Properties predicted by machine learning for real and hypothetical materials (not calculations).

We ran ML-r2SCAN on AuNa<sub>2</sub> (I4/mcm) and found that its shear modulus is 11.9 GPa.
When Pd<sub>3</sub>Ti on SiO<sub>2</sub> is calculated with ML-r2SCAN (remark: a learned potential made the glass; this method failed a lab check), the effective work function is 4.35 eV.
We ran ML-r2SCAN on PtW on HfO<sub>2</sub>, with 4.5 interfacial O atoms per nm² (remark: a learned potential made the glass; this method failed a lab check) and found that its effective work function is 4.93 eV.
We ran ML-DD-RSH-CAM on a Li atom occupying a Sr lattice site (Li<sub>Sr</sub>) in SrB<sub>2</sub>S<sub>4</sub> (P2<sub>1</sub>/c) (remark: further charges may be stable) and found that its transition level above valence band (0/-1) is 0.60 eV.